Surrogate-model predictions

ML-predicted HSE06 run on InGaZnO4 (P2/m), La on Ga's site next to Li on In's site, an ordered alloy finished: pair binding energy for a Fermi level at the valence band's top = 1 eV
surrogate HSE06 run on α-quartz SiO2 (P3221), single C atom replacing O and one O atom in an interstitial position side by side finished: binding energy (positive if they attract) (C_O(0) + O_i(-1) → C_O–O_i(-1)) = 3.53 eV